{"formula": "cubic Fr2MoCl6 (francium molybdenum chloride)", "sg": "Fm-3m, No. 225", "xc": "ML-r2SCAN+U+rVV10", "mean electron effective mass [m_e]": 6.8}
{"formula": "Gd2AtBr2", "sg": "C2/m", "xc": "ML-r2SCAN+rVV10", "mean electron effective mass [m_e]": 2.8}
{"formula": "hexagonal Cu3Nb7O19 (copper niobium oxide)", "sg": "P6_3/m, No. 176", "xc": "ML-r2SCAN+U", "mean electron effective mass [m_e]": 0.99}
{"formula": "C3H3N3O2", "sg": "P21/c", "xc": "ML-r2SCAN+rVV10", "mean electron effective mass [m_e]": 5.3}
{"formula": "cubic Rb4Y3NpS12 (rubidium yttrium neptunium sulfide)", "sg": "Im-3m, No. 229", "xc": "ML-r2SCAN+rVV10", "mean electron effective mass [m_e]": 5.0}
{"formula": "monoclinic RbCuAsO4", "sg": "P2_1/c, No. 14", "xc": "ML-DFT (r2SCAN)", "mean electron effective mass [m_e]": 22.8}
{"formula": "orthorhombic BeSe3O4", "sg": "Pbcn, No. 60", "xc": "ML-r2SCAN+rVV10", "mean electron effective mass [m_e]": 1.10}
{"formula": "monoclinic CsAgCdBr4 (cesium silver cadmium bromide)", "sg": "P2_1/m, No. 11", "xc": "ML-r2SCAN+rVV10", "mean electron effective mass [m_e]": 0.38}